Predictions of a model fitted to DFT for real and hypothetical materials.

- SrSb2O6 (10-12) (P-31m) with a Cu2ZnGeS4 (001) (I-42m) overlayer: ML-r2SCAN+rVV10 (remark: this method failed a lab check) interface separation energy 0.65 J/m^2
- VB on AlGaSb2(001): ML-r2SCAN with HSE06 band edges (remark: this method failed a lab check) electron injection barrier 0.52 eV
- lead (I4$_1$/amd), single cobalt impurity atom: ML-r2SCAN E$_{sol}$ relative to the pure solute element 1.57 eV
- lead orthosilicate (P$\bar{3}$m1), T/K = 300: ML-r2SCAN isotope-pure lattice thermal conductivity (LTC) 1.50 W/m·K
- Li in Al at 550 K: ML-r2SCAN free energy of solute segregation to grain boundaries -0.22 eV
- YAl3In2B2P4O18 (P3m1): ML-r2SCAN+U CBM effective mass 1.27 m_0
- praseodymium oxybromide (P4/nmm), substitutional fluorine impurity at the oxygen site, at the defect's most favorable μ limit: ML-r2SCAN+rVV10 with HSE06 band edges (remark: further charges may be stable) energy of defect formation with the Fermi level at the gap centre -1.59 eV
- TiRh (Cmcm), (010) facet: ML-r2SCAN E$_{vac}$ − E$_F$ 4.19 eV
- interface between Ni and ZnO(000$\bar{1}$): ML-r2SCAN with HSE06 band edges (remark: this method failed a lab check) electron injection barrier 0.02 eV
- Ca4Hf4CN7 (P-42m): ML-r2SCAN modulus of rigidity 109 GPa
- lutetium niobate (C2/c), copper at an interstitial site: an ML model of the study of a defect (r2SCAN, against HSE06's band edges) (remark: further charges may be stable) mid-gap defect formation energy in the most favourable chemical-potential limit 2.08 eV
- TlInW$_2$O$_8$ (P$\bar{3}$m1): ML-r2SCAN r2SCAN-calculated ε$_{inf}$ 3.12